Predictions of a model fitted to DFT for materials that may not exist

Compound; Symmetry; System; Functional; Remark; Result
diyttrium carbide/germanium(001) interface; -; -; ML-r2SCAN; -; specific interface energy γi -1.1 J m⁻²
CsRb2Mg3As3; P-1; -; ML-r2SCAN; -; estimated band gap Eg 1.4 eV
amorphous Co33Al53W14; -; -; ML-r2SCAN; "a learned potential made the glass; the modulus is about 15% above a fully relaxed glass's"; elastic modulus 159 GPa
Cd3Se2S; Cc; Cl-for-Se substitution; ML-r2SCAN+rVV10 with HSE06 band edges; further charges may be stable; (0/+) defect level above the top of the valence band 1.7 eV